Machine-learning estimates, not calculations

Calculations on F-43m CdSe(110) on R3m GeTe(11-20) with surrogate r²SCAN+rVV10 yield a work of separation of 0.7 J m⁻².
Calculations on cubic LiBr(110) on cubic InSb(100) with surrogate r²SCAN+rVV10 yield a work of separation of 0.26 J m⁻².
Calculations on cubic Fe(100) on cubic BAs(110) with surrogate r²SCAN+rVV10 (remark: this method failed a lab check: work of separation) yield a work of separation of 3.24 J m⁻².
With surrogate r²SCAN+rVV10, we obtain for cubic Ir(100) on orthorhombic Y3Ge4(001) a work of separation of 4.3 J m⁻².
Calculations on rhombohedral Bi4Se3(0001) on tetragonal Ba2OTe(001) with surrogate r²SCAN+rVV10 (remark: this method failed a lab check: work of separation) yield a work of separation of 0.36 J m⁻².
With surrogate r²SCAN+rVV10, we obtain for hexagonal Cr2AlC(0001) on CsCl-type SmRh(111) a work of separation of 3.81 J m⁻².
Calculations on Im-3m Nb(100) on P63/mmc MnTe(10-10) with surrogate r²SCAN+rVV10 (remark: this method failed a lab check: work of separation) yield a work of separation of 2 J m⁻².
Calculations on fcc Pd(110) on rhombohedral TlErS2(0001) with surrogate r²SCAN+rVV10 (remark: this method failed a lab check: work of separation) yield a work of separation of 1.38 J m⁻².